Surrogate-model predictions

crystal & method & work of separation [J m-2] \\
\hline
P213 CoSi(100) on I4/mcm W5Si3(100) & surrogate r²SCAN+rVV10 & 2.9 \\